Estimates from a network trained on simulations for known or invented materials

Dilute-limit Ta incorporation in body-centered cubic Mo was studied in ML-r²SCAN, where its heat of solution from its element equals -0.67 eV.
An arsenic-on-tellurium substitution in trigonal In1 Si1 Te3 [P3̄1m] was studied in ML-DD-RSH-CAM (remark: further charges may be stable), where its transition level above valence band (+1/0) equals 0.11 eV.